Estimated by a model fitted to DFT

formula  method  remark  work of separation [J/m²]
HfIr3 (100) [Pm-3m] on a NbP (103) [I4_1md] substrate  ML-predicted r²SCAN+rVV10  -  4.7
Sr (10-10) [P6_3/mmc] on a Ru (0001) [P6_3/mmc] substrate  ML-predicted r²SCAN+rVV10  -  2.4
HfB2 (0001) [P6/mmm] on an Y5Ge3 (0001) [P6_3/mcm] substrate  ML-predicted r²SCAN+rVV10  -  3.4
LaH2 (111) [Fm-3m] on an YRh2 (111) [Fd-3m] substrate  ML-predicted r²SCAN+rVV10  -  2.2
ScPt3 (111) [Pm-3m] on a NbSb2 (10-1) [C2/m] substrate  ML-predicted r²SCAN+rVV10  -  2.2
As2S3 (010) [P2_1/c] on a ZnGa2O4 (110) [Fd-3m] substrate  ML-predicted r²SCAN+rVV10  -  0.7
Re (0001) bonded to Mo-terminated Mo2B (001) (CuAl2 type)  ML-predicted r²SCAN+rVV10  this method has passed no lab check, and failed one on pairs that react  5.8
Re (0001) [P6_3/mmc] on a Ba3P2O8 (0001) [R-3m] substrate  ML-predicted r²SCAN+rVV10  this method failed a lab check: work of separation  0.6
Fddd TiSi2(111) on C2/m Pt3Si(110)  ML-predicted r²SCAN+rVV10  -  3.4
Fm-3m ScSe(100) on I-42m Cu2CdGeSe4(001)  ML-predicted r²SCAN+rVV10  this method failed a lab check: work of separation  0.6
BaSiF6 (10-10) [R-3m] on a CaO (100) [Fm-3m] substrate  ML-predicted r²SCAN+rVV10  -  0.4
Pn-3m Ag2O(110) on I-42d AgAlTe2(101)  ML-predicted r²SCAN+rVV10  -  1.2